Approximate values from a learned model for possibly hypothetical materials (not simulated directly).

[ML-DFT (r2SCAN)] Sn3Ag2Tb in P6/mmm, No. 191: bulk modulus = 72 GPa
[ML-DFT (r2SCAN)] Ba10Al5Si14Pd14 in Cmmm: plasma frequency = 2.69 eV